Q: What does ML-HSE06 with spin-orbit coupling give for CaAgSF (P4/nmm)?
A: The predicted band-gap energy is 2.27 eV.

Q: What does ML-r2SCAN+rVV10 with HSE06 band edges give for an I substitutional on Se in SrTeSe₂ (Pm) (in the growth environment that most promotes this defect) (remark: further charges may be stable)?
A: The defect formation energy E^f for a mid-gap Fermi level is 1.19 eV.

Q: What does ML-r2SCAN+rVV10 give for Pm-3m PrHg(110) on I41/amd TaBO4(110) (remark: this method failed a lab check)?
A: The interfacial work of separation is 1.66 J m-2.

Task: estimate the ML-r²SCAN result for Tl₂Se₃ (P6₁).
Answer: lattice contribution to the thermal conductivity at 300 K (directional average, single isotope per element, r2SCAN + BTE) 0.310 W m⁻¹ K⁻¹

Q: What does an ML model of a dielectric-dependent hybrid + spin-orbit coupling give for the β-(Al₀.₂₅Ga₀.₇₅)₂O₃/β-Sc₀.₇₅Lu₀.₂₅GaO₃ heterojunction, (010) orientation, at the in-plane lattice constant of β-Al₀.₇₅Ga₁.₂₅O₃ (remark: this method failed a lab check)?
A: The conduction band offset of the second layer with respect to the first layer is 0.55 eV.

Task: estimate the ML-r2SCAN+rVV10 result for C16H28CoN10O10 (P-1).
Answer: ΔEf -0.40 eV atom⁻¹

Q: What does ML-r2SCAN+rVV10 with HSE06 band edges give for a vacancy on the Br sublattice in Ba₃GaSe₄Br (I4/mcm) (in the growth environment that most promotes this defect) (remark: further charges may be stable)?
A: The defect formation energy E^f for a mid-gap Fermi level is 0.57 eV.

Q: What does ML-r2SCAN+rVV10 give for non-crystalline As₀.₂₄Se₀.₆₉S₀.₀₇ (remark: a learned potential made the glass)?
A: The Young's modulus E is 13.1 GPa.

Q: What does ML-r²SCAN give for the SiPN₃(111) surface (Pmn2₁)?
A: The ionization energy is 6.62 eV.

Q: What does ML-r²SCAN give for Ba₂Sn(OH)₈ (P2₁/c) (remark: without LO-TO splitting)?
A: The maximum zone-center phonon frequency (no LO-TO splitting) is 3775 cm-1.

Task: estimate the ML-r2SCAN+rVV10 with HSE06 band edges result for ZrNCl monolayer/HfTe₂ (remark: this method failed a lab check).
Answer: Schottky barrier Φn 0.32 eV

Task: estimate the ML-r²SCAN result for Sc₃ZnSb (Cmcm).
Answer: incompressibility 75 GPa